Estimated by a model fitted to DFT

CaF2 (Fm-3m), interstitial nitrogen diffusion, fluorite-type, charge -3 | surrogate r2SCAN | migration barrier 1.52 eV
hexagonal La2O3 (P-3m1), interstitial C next to interstitial Cu | surrogate HSE06 (remark: shallow levels aren't counted) | transition level below conduction band (+3/+1) 2.49 eV
α-Al2O3, nearest-neighbor pair of an O_i interstitial and a Sr_Al substitution | ML-HSE06 | complex binding energy for total charge +2 0.99 eV
quartz-type GeO2, Si on O's site next to Sr on Ge's site | surrogate HSE06 | binding energy (positive if they attract) (Si_O(+2) + Sr_Ge(-1) → Si_O–Sr_Ge(+1)) 5.4 eV
quartz (SiO2) (P3221), complex of phosphorus substituting for silicon and strontium substituting for silicon | ML-estimated HSE06 | binding energy for P_Si(+1) + Sr_Si(-1) → P_Si–Sr_Si(0) 1.87 eV
bixbyite In2O3, Mo-on-In substitution paired with the Cu_i defect at nearest-neighbour distance | ML-HSE06 | energy released by the reaction Mo_In(+3) + Cu_i(+1) → Mo_In–Cu_i(+4) -0.93 eV
4H-SiC, complex of boron substituting for carbon and a sodium interstitial | surrogate HSE06 | energy released by the reaction B_C(-1) + Na_i(+1) → B_C–Na_i(0) 0.85 eV
anatase (TiO2), nearest-neighbor pair of W substituting for Ti and F on the O site | surrogate HSE06 (remark: shallow levels aren't counted) | thermodynamic charge transition level (+3/+2) from the valence band 3.03 eV